Learned estimates of DFT results.

Formula	Method	Remark	Result
PbZr0.75Sn0.25O3/SrSnO3 on La0.5Y0.5ScO3(001)	an ML model of a dielectric-dependent hybrid + SOC	this method failed a lab check	valence band offset of PbZr<sub>0.75</sub>Sn<sub>0.25</sub>O<sub>3</sub> with respect to SrSnO<sub>3</sub> 1.36 eV
LaAl0.5In0.5O3/PbTiO3 on YAl0.25Lu0.75O3(001)	an ML model of a dielectric-dependent hybrid + SOC	this method failed a lab check	valence band offset of LaAl<sub>0.5</sub>In<sub>0.5</sub>O<sub>3</sub> with respect to PbTiO<sub>3</sub> -1.24 eV
BaHf0.75Ti0.25O3/Ba0.5Pb0.5Hf0.25Sn0.75O3 on NdScO3(001)	an ML model of a dielectric-dependent hybrid + SOC	this method failed a lab check	valence band offset of BaHf<sub>0.75</sub>Ti<sub>0.25</sub>O<sub>3</sub> with respect to Ba<sub>0.5</sub>Pb<sub>0.5</sub>Hf<sub>0.25</sub>Sn<sub>0.75</sub>O<sub>3</sub> -0.31 eV
β-AlIn0.25Ga0.75O3/β-Al0.5In0.5GaO3 on β-Ga2O3(−201)	an ML model of a dielectric-dependent hybrid + SOC	this method failed a lab check	valence band offset of β-AlIn<sub>0.25</sub>Ga<sub>0.75</sub>O<sub>3</sub> with respect to β-Al<sub>0.5</sub>In<sub>0.5</sub>GaO<sub>3</sub> -0.47 eV